Machine-learning estimates, not calculations

{"compound": "cubic Pd(111) on a hexagonal BaAgSb(11-20) substrate", "method": "ML-r2SCAN+rVV10", "remark": "this method failed a lab check: work of separation", "work of separation W_sep [J m⁻²]": 2.4}